Surrogate-model predictions

{"formula": "zinc-blende ZnSe", "case": "vacancy-mediated As diffusion on the Zn sublattice, q = -1", "xc": "ML-estimated HSE06", "migration barrier [eV]": 1.89}
{"formula": "garnet Al5Y3O12", "case": "migration of the Pd interstitial, q = +2", "xc": "estimated r2SCAN", "migration barrier [eV]": 0.92}
{"formula": "rhombohedral YOF", "case": "migration of the Sn interstitial, q = +4", "xc": "surrogate HSE06", "migration barrier [eV]": 2.6}
{"formula": "zinc-blende BAs", "case": "migration of the Se interstitial, q = -2", "xc": "estimated r2SCAN", "migration barrier [eV]": 1.75}
{"formula": "TiO2", "sg": "P42/mnm", "case": "Mn migration by the interstitial mechanism, rutile, charge +3", "xc": "estimated r2SCAN", "migration barrier [eV]": 1.02}
{"formula": "bulk 2H-WSe2", "case": "migration of the Cr interstitial, q = 0", "xc": "estimated r2SCAN", "migration barrier [eV]": 0.98}
{"formula": "CaF2", "sg": "Fm-3m", "case": "Ni migration by the interstitial mechanism, fluorite-type, charge +1", "xc": "ML-r2SCAN", "migration barrier [eV]": 1.6}
{"formula": "ordered zinc-blende GaInAs2", "case": "migration of the Sc interstitial, q = +3", "xc": "ML-predicted r2SCAN", "migration barrier [eV]": 1.25}
{"formula": "SiC", "sg": "P63mc", "case": "Mg migration by the interstitial mechanism, 4H, charge +2", "xc": "ML-r2SCAN", "migration barrier [eV]": 2.36}
{"formula": "rutile GeO2", "case": "migration of the Sb interstitial, q = +3", "xc": "estimated HSE06", "migration barrier [eV]": 1.92}
{"formula": "wurtzite ZnO", "case": "vacancy-mediated Zr diffusion on the Zn sublattice, q = -2", "xc": "ML-estimated HSE06", "migration barrier [eV]": 1.51}
{"formula": "zinc-blende GaP", "case": "migration of the Zr interstitial, q = +1", "xc": "ML-predicted r2SCAN", "migration barrier [eV]": 1.92}
{"formula": "zinc-blende CdTe", "case": "vacancy-mediated W diffusion on the Cd sublattice, q = -1", "xc": "surrogate r2SCAN", "migration barrier [eV]": 1.61}
{"formula": "WS2", "sg": "P63/mmc", "case": "Sn migration by the interstitial mechanism, bulk 2H, charge +1", "xc": "ML-HSE06", "migration barrier [eV]": 1.37}
{"formula": "ZrO2", "sg": "P42/nmc", "case": "Te migration by the vacancy mechanism, tetragonal, on O's site, paired with a vacancy of O, charge +2", "xc": "estimated r2SCAN", "migration barrier [eV]": 2.34}
{"formula": "WC-type TaN", "case": "vacancy-mediated Al diffusion on the N sublattice", "xc": "surrogate r2SCAN", "migration barrier [eV]": 5.13}
{"formula": "diamond-cubic Ge", "case": "vacancy-mediated Sb diffusion on the Ge sublattice, q = -1", "xc": "estimated HSE06", "migration barrier [eV]": 0.89}
{"formula": "Al2O3", "sg": "R-3c", "case": "Nb migration by the interstitial mechanism, corundum, charge +5", "xc": "surrogate HSE06", "migration barrier [eV]": 4.71}
{"formula": "polar orthorhombic HfO2", "case": "migration of the Cd interstitial, q = 0", "xc": "ML-estimated r2SCAN", "migration barrier [eV]": 1.42}
{"formula": "zinc-blende ZnTe", "case": "migration of the Pt interstitial, q = +2", "xc": "surrogate r2SCAN", "migration barrier [eV]": 0.81}
{"formula": "α-quartz SiO2", "case": "migration of the Fe interstitial, q = +3", "xc": "ML-r2SCAN", "migration barrier [eV]": 0.24}
{"formula": "zinc-blende GaAs", "case": "migration of the Mn interstitial, q = 0", "xc": "ML-estimated r2SCAN", "migration barrier [eV]": 0.59}
{"formula": "wurtzite GaN", "case": "migration of the Zr interstitial, q = +2", "xc": "ML-r2SCAN", "migration barrier [eV]": 1.83}
{"formula": "hexagonal La2O3", "case": "vacancy-mediated C diffusion on the La sublattice, q = -2", "xc": "ML-predicted HSE06", "migration barrier [eV]": 1.97}
{"formula": "TiC", "sg": "Fm-3m", "case": "Ge migration by the vacancy mechanism, rock-salt, on Ti's site, paired with a vacancy of Ti", "xc": "surrogate r2SCAN", "migration barrier [eV]": 4.73}
{"formula": "Ir", "sg": "Fm-3m", "case": "He migration by the interstitial mechanism, fcc", "xc": "ML-estimated r2SCAN", "migration barrier [eV]": 0.36}
{"formula": "SiGe", "sg": "F-43m", "case": "Fe migration by the interstitial mechanism, ordered zinc-blende, charge +2", "xc": "ML-estimated HSE06", "migration barrier [eV]": 0.82}
{"formula": "bixbyite Sc2O3", "case": "vacancy-mediated Mo diffusion on the Sc sublattice, q = 0", "xc": "ML-r2SCAN", "migration barrier [eV]": 3.12}
{"formula": "β-Ga2O3", "case": "vacancy-mediated Li diffusion on the Ga sublattice, q = -5", "xc": "surrogate r2SCAN", "migration barrier [eV]": 1.66}
{"formula": "tetragonal SnO", "case": "migration of the Mg interstitial, q = +2", "xc": "ML-r2SCAN", "migration barrier [eV]": 0.67}
{"formula": "diamond-cubic Si", "case": "vacancy-mediated In diffusion on the Si sublattice, q = +1", "xc": "ML-r2SCAN", "migration barrier [eV]": 2.09}
{"formula": "orthorhombic Si2N2O", "case": "migration of the Mn interstitial, q = +1", "xc": "ML-estimated HSE06", "migration barrier [eV]": 0.36}